{"compound": "ScAgS2", "space_group": "C2/m, No. 12", "system": "V(S)^{0}, S-rich", "method": "ML-r2SCAN+rVV10", "formation energy [eV]": 2.38}
{"compound": "ThCu2SrAt4", "space_group": "P2/m, No. 10", "system": "V(At)^{0}, At-rich", "method": "ML-r²SCAN", "formation energy [eV]": 2.39}
{"compound": "La3Zn3Si14Ni6Pt6", "space_group": "Pmma, No. 51", "system": "V(Ni)^{0}, Ni-rich", "method": "ML-r²SCAN", "formation energy [eV]": 1.61}
{"compound": "YCsSiS4", "space_group": "P212121, No. 19", "system": "V(Cs)^{0}, Cs-rich", "method": "ML-r2SCAN+rVV10", "formation energy [eV]": 4.59}
{"compound": "Ag4BiRh2Au12F4", "space_group": "Fm-3m", "system": "neutral Ag vacancy, Ag-rich", "method": "ML-r²SCAN", "formation energy [eV]": 0.61}
{"compound": "Sc5Li3S8", "space_group": "R-3m, No. 166", "system": "V(Sc)^{0}, Sc-rich", "method": "ML-r2SCAN+rVV10", "formation energy [eV]": 2.58}
{"compound": "WY2B4", "space_group": "Immm", "system": "neutral Y vacancy, Y-rich", "method": "ML-r²SCAN", "formation energy [eV]": 3.57}
{"compound": "Zn2TeO5", "space_group": "C2/c", "system": "neutral O vacancy, O-rich", "method": "ML-r²SCAN", "formation energy [eV]": 2.17}
{"compound": "dimanganese nitride", "space_group": "Pbcn, No. 60", "system": "V(N)^{0}, N-rich", "method": "ML-r²SCAN", "formation energy [eV]": 1.36}
{"compound": "YIr4Al8", "space_group": "I4/mmm", "system": "neutral Al vacancy, Al-rich", "method": "ML-r²SCAN", "formation energy [eV]": 2.29}
{"compound": "O3Cu", "space_group": "Pm-3n, No. 223", "system": "V(O)^{0}, O-rich", "method": "ML-r²SCAN", "formation energy [eV]": -0.01}
{"compound": "Ga2SrAs2", "space_group": "P21/c, No. 14", "system": "V(As)^{0}, As-rich", "method": "ML-r2SCAN+rVV10", "formation energy [eV]": 2.95}